Estimated by a model fitted to DFT

crystal	functional	remark	result
hexagonal La (0001) on a rhombohedral Ca$_{2}$PI (0001) substrate	ML-estimated r²SCAN+rVV10	this method failed a lab check: work of separation	work of separation per unit area 0.54 J/m²
Rh (001) on TiSi-terminated Ti$_{5}$Si$_{3}$ (10$\bar{1}$1) (Mn5Si3 type)	ML-estimated r²SCAN+rVV10	this method has passed no lab check, and failed one on pairs that react	interface separation energy 5.57 J/m²
Nb(110) on YAlO3(001) (orthorhombic perovskite structure)	ML-estimated r²SCAN+rVV10	this method failed a lab check: a work of adhesion's change between two substrates	interface separation energy 2.08 J/m²
W (110) [Im$\bar{3}$m] on a cubic CaTe (100) substrate	ML-estimated r²SCAN+rVV10	this method failed a lab check: work of separation	work of separation per unit area 1.34 J/m²
cubic ScN (100) on a cubic SrS (100) substrate	ML-estimated r²SCAN+rVV10	-	work of separation per unit area 0.47 J/m²
hexagonal MoP (10$\bar{1}$0) on a cubic BAs (100) substrate	ML-estimated r²SCAN+rVV10	this method failed a lab check: work of separation	work of separation per unit area 2.05 J/m²
hexagonal TaSi$_{2}$ (0001) on a rhombohedral RbTbSe$_{2}$ (10$\bar{1}$4) substrate	ML-estimated r²SCAN+rVV10	this method failed a lab check: work of separation	work of separation per unit area 0.98 J/m²
tetragonal TaO$_{2}$ (101) on a trigonal MgBe$_{2}$N$_{2}$ (0001) substrate	ML-estimated r²SCAN+rVV10	this method failed a lab check: work of separation	work of separation per unit area 1.31 J/m²